Machine-learning estimates, not calculations

| Compound | Space group | System | Method | Result |
|---|---|---|---|---|
| 2H-MoS$_{2}$ | - | Zr incorporated on the Mo sublattice neighboring Ga incorporated on the Mo sublattice | ML-estimated DFT-HSE06 | binding energy (positive if they attract) (Ga_Mo(-1) + Zr_Mo(-2) → Ga_Mo–Zr_Mo(-3)) -0.65 eV |
| monoclinic HfO2 | P21/c | N on O's site next to N on O's site | surrogate DFT-HSE06 | binding energy (positive if they attract) (N_O(+1) + N_O(+2) → N_O–N_O(+3)) 3.45 eV |